According to ML-r²SCAN+rVV10 with HSE06 band edges, YPO<sub>4</sub> (100)/Cu<sub>2</sub>ZnSnS<sub>4</sub> (100) has a valence offset (film less substrate) of -3.06 eV. At the ML-r²SCAN+rVV10 with HSE06 band edges level, Imma Zn2SnO4(100) [spinel (110)] on Pnma GeSe(100) shows a valence offset (film less substrate) of -2.37 eV. According to ML-r²SCAN+rVV10 with HSE06 band edges, tetragonal BaTiO<sub>3</sub> (100)/Tl<sub>2</sub>O (0001) has a valence offset (film less substrate) of -1.86 eV. At the ML-r²SCAN+rVV10 with HSE06 band edges level, P63/mmc MoTe2(0001) on P-4m2 AlInAs2(100) [zincblende (110)] shows a valence offset (film less substrate) of 0.11 eV. According to ML-r²SCAN+rVV10 with HSE06 band edges, TeO<sub>2</sub> (101)/BiGaO<sub>3</sub> (001) has a valence offset (film less substrate) of -0.39 eV. At the ML-r²SCAN+rVV10 with HSE06 band edges level, Cu<sub>2</sub>GeS<sub>3</sub> (010)/Ca<sub>4</sub>Al<sub>6</sub>O<sub>13</sub> (100) shows a valence offset (film less substrate) of 2.24 eV. At the ML-r²SCAN+rVV10 with HSE06 band edges level, Cmc21 BaZnF4(010) on P63/mmc K3As(0001) shows a valence offset (film less substrate) of -5.98 eV. At the ML-r²SCAN+rVV10 with HSE06 band edges level, SrSe (100)/BaZrO<sub>3</sub> (100), fit 2 shows a valence offset (film less substrate) of 2.08 eV. At the ML-r²SCAN+rVV10 with HSE06 band edges level, Fm-3m NaCl(100) on Fm-3m PrN(100) (remark: 4f levels left out) shows a valence offset (film less substrate) of -4.03 eV. According to ML-r²SCAN+rVV10 with HSE06 band edges, SiGe (110)/Ba<sub>2</sub>ZnAs<sub>2</sub> (010) has a valence offset (film less substrate) of 0.33 eV. According to ML-r²SCAN+rVV10 with HSE06 band edges, P212121 KAs(001) on Pca21 Bi2MoO6(100) has a valence offset (film less substrate) of 2.78 eV. According to ML-r²SCAN+rVV10 with HSE06 band edges, P-6m2 InSe(0001) on Fm-3m HgF2(100) has a valence offset (film less substrate) of 2.10 eV.